Properties predicted by machine learning for known or invented materials

ML-r2SCAN+rVV10 gives the (010) face of Li₂Te₃ (Cmc2₁) a surface energy of 0.3 J/m^2.
ML-r2SCAN with hybrid band edges predicts that amorphous Sn₀.₆Pr₀.₄O₁.₈ on a 1L WSe₂ substrate (remark: a learned potential made the glass; this method failed a lab check; 4f levels left out) has a conduction band offset (CBO, Sn₀.₆Pr₀.₄O₁.₈ relative to WSe₂) of -0.2 eV.
ML-DFT-r2SCAN gives Pd₂AgScSi₂O₈ (R3) (temperature: 300) an average LTC at room temperature excluding isotope scattering, from r2SCAN Boltzmann transport calculations of 3.1 W/(m K).
ML-r2SCAN+rVV10 predicts that MoO₂ (100) [P4₂/mnm] deposited on TiAl₃ (001) [I4/mmm] (remark: this method failed a lab check) has a work of interfacial separation of 3.1 J/m^2.
ML-r2SCAN+rVV10 gives Li₄Na₄Ge₂TeSe₇ (P-1) an estimated Eg of 2.0 eV.
ML-RPBE predicts that the (0001) surface of Sn2Co3Ge (P-3m1) has a ΔE_O (RPBE) of 0.7 eV.
ML-r2SCAN+rVV10 gives PbS (110) [Fm-3m] deposited on Ti₂O₃ (01-12) [R-3c] (remark: this method failed a lab check) a work of interfacial separation of 1.0 J/m^2.
ML-r2SCAN+rVV10 predicts that the (130) face of Ag₄SbPdAu₃S₈ (Cmc2₁) has a surface energy of 0.5 J/m^2.
ML-r2SCAN+rVV10 gives Y₅Se₄I (I4/m) an estimated Eg of 0.0 eV.
ML-r2SCAN+rVV10 gives the (010) surface of Ni2CdSnTe3Se (P-1) a surface energy of 0.5 J/m^2.
ML-r2SCAN with HSE06 band edges predicts that the Cd/AlGaN₂ (10-10) interface (remark: this method failed a lab check) has an n-type Schottky barrier height of 2.0 eV.
ML-DFT-HSE06 gives Sn2ZrO6 (P42/nmc) (remark: without LO-TO splitting) a top zone-centre optical mode of 781 cm⁻¹.